Estimates from a network trained on simulations for materials that may not exist (not first-principles results).

a-Ge12P5Se75Te8; ML-r2SCAN with HSE06's shift (remark: a learned potential made the glass; this method failed a lab check); predicted optical band gap (Tauc): 1.4 eV